Estimates from a network trained on simulations for known or invented materials.

Calculations on Bi6Cd4O13 (Amm2) with ML-r²SCAN yield a hole mass (along c) of 3.6 m_e.
With ML-r2SCAN+rVV10, we obtain for LiGa2AsS2 (I-4m2) a hole mass (along c) of 2.11 m_e.
With ML-r²SCAN, we obtain for Ca4CSi3O12 (Cmmm) a hole mass (along c) of 3.7 m_e.
With ML-r2SCAN+rVV10, we obtain for MgK2HBr5 (Cmc21) a hole mass (along c) of 5.4 m_e.
With ML-r2SCAN+U, we obtain for SrMn3C4O12 (R32) a hole mass (along c) of 8.6 m_e.
With ML-r²SCAN, we obtain for ReRb2OCl5 (I4mm) a hole mass (along c) of 4.4 m_e.
Calculations on SnGa4Te7 (Pmn21) with ML-r2SCAN+rVV10 yield a hole mass (along c) of 1.46 m_e.
With ML-r2SCAN+U, we obtain for Ag3NiNbO5 (P21) a hole mass (along c) of 3.5 m_e.
Calculations on NbNaOS (P63mc) with ML-r²SCAN yield a hole mass (along c) of 1.10 m_e.
Calculations on Na3AsSe4 (Pmn21) with ML-r2SCAN+rVV10 yield a hole mass (along c) of 2.04 m_e.
Calculations on WZr3N6 (Cmc21) with ML-r²SCAN yield a hole mass (along c) of 1.13 m_e.
With ML-r²SCAN, we obtain for AuLaN2 (R-3c) a hole mass (along c) of 1.25 m_e.